Machine-learning estimates, not calculations

With estimated HSE06, we obtain for the complex formed by a Ge-for-In substitution and a B-for-In substitution in cubic In2O3 a binding energy (positive if they attract) (Fermi level at the conduction band's bottom) of 0.17 eV.

With estimated HSE06, we obtain for the complex formed by an interstitial Na atom and a Sc-for-Si substitution in alpha-quartz SiO2 [No. 154] a binding energy (positive if they attract) (Sc_Si(-1) + Na_i(+1) → Sc_Si–Na_i(0)) of 1.32 eV.

With ML-predicted HSE06, we obtain for the complex formed by a Mn-for-C substitution and a La-for-C substitution in 4H-SiC a binding energy (positive if they attract) (La_C(+1) + Mn_C(+1) → La_C–Mn_C(+2)) of 1 eV.

With ML-estimated HSE06, we obtain for Y on Ga's site next to Y on Ga's site in β-Ga2O3 [C2/m] a binding energy (positive if they attract) (Y_Ga(0) + Y_Ga(0) → Y_Ga–Y_Ga(0)) of -0.02 eV.

Calculations on the complex formed by a vacant Al site and a Mn-for-Al substitution in AlN with ML-predicted HSE06 yield a binding energy (positive if they attract) (Mn_Al(-1) + v_Al(-2) → Mn_Al–v_Al(-3)) of -0.01 eV.

With ML-predicted HSE06, we obtain for a vacancy of P next to interstitial Li in zinc-blende GaP [F-43m] a binding energy (positive if they attract) (v_P(-1) + Li_i(+1) → v_P–Li_i(0)) of 0.88 eV.

With ML-HSE06, we obtain for the complex formed by a S-for-N substitution and a Lu-for-Si substitution in sinoite (Si2N2O) a binding energy (positive if they attract) (between neutral defects) of 5.26 eV.

Calculations on the complex formed by an interstitial Be atom and a P-for-Al substitution in corundum (Al2O3) with ML-predicted HSE06 yield a binding energy (positive if they attract) (P_Al(0) + Be_i(+2) → P_Al–Be_i(+2)) of 1.36 eV.

Calculations on the complex formed by an interstitial Be atom and a vacant Zn site in ZnO with ML-estimated HSE06 yield a binding energy (positive if they attract) (between neutral defects) of 7.38 eV.

Calculations on a vacancy of Si next to interstitial Na in ZrSiO4 [I41/amd] with ML-estimated HSE06 yield a binding energy (positive if they attract) (v_Si(-4) + Na_i(+1) → v_Si–Na_i(-3)) of 3.77 eV.

Calculations on the complex formed by a Zn-for-Si substitution and a Ta-for-Si substitution in β-Si3N4 [No. 176] with surrogate HSE06 yield a binding energy (positive if they attract) (Ta_Si(-1) + Zn_Si(-2) → Ta_Si–Zn_Si(-3)) of -0.71 eV.

With estimated HSE06, we obtain for the complex formed by a substitutional W atom and a substitutional Ag atom in Si a binding energy (positive if they attract) (Fermi level at mid-gap) of 1.87 eV.

With estimated HSE06, we obtain for Mo on Zr's site next to N on O's site in monoclinic ZrO2 [P21/c] a binding energy (positive if they attract) (Mo_Zr(0) + N_O(-1) → Mo_Zr–N_O(-1)) of 0.19 eV.

Calculations on the complex formed by a Si-for-N substitution and a F-for-N substitution in GaN with ML-HSE06 yield a binding energy (positive if they attract) (F_N(+2) + Si_N(0) → F_N–Si_N(+2)) of 0.36 eV.

With surrogate HSE06, we obtain for interstitial N next to interstitial N in monoclinic HfO2 [P21/c] a binding energy (positive if they attract) (N_i(+1) + N_i(+1) → N_i–N_i(+2)) of 1.54 eV.

With ML-HSE06, we obtain for Ga on Be's site next to interstitial Cr in wurtzite BeO [P63mc] a binding energy (positive if they attract) (Fermi level at the valence band's top) of -2.03 eV.

With ML-HSE06, we obtain for the complex formed by a C-for-O substitution and an As-for-Zr substitution in HfZrO4 [No. 7] (an ordered alloy) a binding energy (positive if they attract) (Fermi level at mid-gap) of 2.28 eV.

Calculations on Mg on Sr's site next to interstitial Cr in tetragonal SrTiO3 [I4/mcm] with ML-estimated HSE06 yield a binding energy (positive if they attract) (Fermi level at the conduction band's bottom) of 0.35 eV.

With estimated HSE06, we obtain for the complex formed by a Sn-for-Zn substitution and an Al-for-Zn substitution in InGaZnO4 [No. 10] (an ordered alloy) a binding energy (positive if they attract) (Al_Zn(+1) + Sn_Zn(+1) + e⁻ → Al_Zn–Sn_Zn(+1)) of -0.17 eV.

Calculations on the complex formed by an interstitial H atom and a Mo-for-La substitution in hexagonal La2O3 with ML-predicted HSE06 yield a binding energy (positive if they attract) (Fermi level at mid-gap) of 0.26 eV.

Calculations on the complex formed by the O self-interstitial and a Se-for-O substitution in cubic Y2O3 [No. 206] with surrogate HSE06 yield a binding energy (positive if they attract) (Se_O(0) + O_i(-2) → Se_O–O_i(-2)) of 0.36 eV.

With ML-predicted HSE06, we obtain for the complex formed by an interstitial vanadium atom and a Mg-for-Ge substitution in zinc blende SiGe (an ordered alloy) a binding energy (positive if they attract) (Mg_Ge(-2) + vanadium_i(+1) → Mg_Ge–vanadium_i(-1)) of 1.17 eV.

Calculations on the complex formed by a substitutional N atom and a substitutional K atom in Ge with ML-predicted HSE06 yield a binding energy (positive if they attract) (K_Ge(0) + N_Ge(+1) → K_Ge–N_Ge(+1)) of 2.15 eV.